Within ML-r2SCAN+rVV10 with HSE06 band edges, GeSe(001) [Pnma] with a CuSbS₂(001) [Pnma] overlayer is found to have a valence band offset of the film with respect to the substrate of -0.55 eV.
Within ML-r2SCAN+rVV10 with HSE06 band edges, Ba₂OTe(001) [P4/nmm] with a TmOI(001) [P4/nmm] overlayer (remark: 4f levels left out) is found to have a valence band offset of the film with respect to the substrate of -2.25 eV.
Within ML-r2SCAN+rVV10 with HSE06 band edges, Ca₄As₂O(001) [I4/mmm] with a BaSe(100) [Fm3̄m] overlayer is found to have a valence band offset of the film with respect to the substrate of -1.21 eV.
Within ML-r2SCAN+rVV10 with HSE06 band edges, Nd₂O₂Te(101) [I4/mmm] with a MgV₂O₆(001) [C2/m] overlayer (remark: 4f levels left out) is found to have a valence band offset of the film with respect to the substrate of -3.34 eV.
Within ML-r2SCAN+rVV10 with HSE06 band edges, Rb₂CaH₄(001) [I4/mmm] with a RbCl(100) [Fm3̄m] overlayer is found to have a valence band offset of the film with respect to the substrate of -1.98 eV.
Within ML-r2SCAN+rVV10 with HSE06 band edges, BaMoO₄(001) [I4₁/a] with a CaGa₄O₇(100) [C2/c] overlayer is found to have a valence band offset of the film with respect to the substrate of 0.88 eV.
InP(100) [F4̄3m] with a SrTiO₃(100) [Pm3̄m] overlayer, coincidence cell 2 was studied in ML-r2SCAN+rVV10 with HSE06 band edges, where its valence band offset of the film with respect to the substrate equals -1.99 eV.
Ca₄P₂O(110) [I4/mmm] with an InGaP₂(112) [P4̄m2] [zincblende (110)] overlayer was studied in ML-r2SCAN+rVV10 with HSE06 band edges, where its valence band offset of the film with respect to the substrate equals -0.40 eV.
Fm-3m LiI(110) on Cmcm Ta3N5(001) was studied in ML-r2SCAN+rVV10 with HSE06 band edges, where its valence band offset of the film with respect to the substrate equals 0.00 eV.
Within ML-r2SCAN+rVV10 with HSE06 band edges, CsCuO(100) [Cmcm] with an Al₂O₃(0001) [R3̄c] overlayer is found to have a valence band offset of the film with respect to the substrate of -3.09 eV.
I41/amd HfSiO4(110) on Fm-3m CeO2(110) was studied in ML-r2SCAN+rVV10 with HSE06 band edges, where its valence band offset of the film with respect to the substrate equals -0.53 eV.
LaVO₄(011) [P2₁/c] with an Al₂O₃(0001) [R3̄c] overlayer was studied in ML-r2SCAN+rVV10 with HSE06 band edges, where its valence band offset of the film with respect to the substrate equals 0.63 eV.